ML estimates for possibly hypothetical materials.

We ran ML-r²SCAN on monoclinic CoNpCaSi6 (Cc, monoclinic) and found that its Drude plasma energy ħΩ_p is 1.58 eV. We ran ML-r2SCAN+rVV10 on a tetragonal AgTaF6 (001)/tetragonal CuInSe2 (101) stack, coincidence cell 2 (remark: this method failed a lab check) and found that its W_sep is 0.51 J/m². We ran ML-r2SCAN+rVV10 on Rb2GeI2Br4 (I4/mmm) and found that its electron band mass is 0.264 m₀. When ruthenium substituting for tin in monoclinic Sn2InBi3Se8 (C2/m, monoclinic) (in the growth limit that most favours this defect) is calculated with ML-r2SCAN+rVV10 with HSE06 band edges (remark: further charges may be stable), the formation energy ΔEf with the Fermi level at the center of the bandgap is 1.65 eV. We ran ML-r²SCAN on orthorhombic NbMoU (Pnma, orthorhombic) and found that its compression modulus is 161 GPa. When Ta2WAu (Fm-3m) is calculated with ML-r²SCAN, the Drude plasma energy ħΩ_p is 5.16 eV. When amorphous Ga23As20S57 is calculated with ML-HSE (remark: a learned potential made the glass), the predicted electronic gap not counting tail states is 2.52 eV. When La9PAu4O22 (Cmm2) is calculated with ML-r²SCAN (remark: without LO-TO splitting), the highest Γ-point phonon frequency is 819 cm⁻¹. When orthorhombic Cu3Mg2O5 (100) (Cmmm, orthorhombic) (from the bulk band edges) is calculated with ML-r²SCAN, the ionization potential (IP) is 4.71 eV. We ran ML-r²SCAN on rhombohedral Hf3N2 (11-23) (R-3c, rhombohedral) and found that its adsorption energy of CH3 calculated with the r²SCAN functional is -0.60 eV. When trigonal Sc10Si3Ir3 (P-3, trigonal) is calculated with ML-r²SCAN, the average linear thermal expansion coefficient at 300 K is 10.0 10⁻⁶/K. When the Y0.5Bi0.5Al0.5Lu0.5O3/BaZr0.75Sn0.25O3 heterojunction, coherently strained to (001)-oriented SrTiO3 is calculated with an ML model of a dielectric-dependent hybrid + SOC (remark: this method failed a lab check), the ΔEc (BaZr0.75Sn0.25O3 relative to Y0.5Bi0.5Al0.5Lu0.5O3) is 0.17 eV. We ran ML-r2SCAN+rVV10 on monolayer SnO on VS2 and found that its ideal work of separation (unrelaxed) is 0.26 J/m². We ran ML-r²SCAN on a-HfSiO4 covered by Sn3Zn (remark: a learned potential made the glass; this method failed a lab check) and found that its effective work function of the metal on the dielectric is 4.38 eV. When hexagonal Ga4Th5Ra4SiAs2 (P63/mmc, hexagonal) is calculated with ML-r2SCAN+rVV10, the shear modulus G is 25.5 GPa. We ran ML-r²SCAN on Tl2ZnPtO6 (P-1) and found that its electron band mass is 0.268 m₀.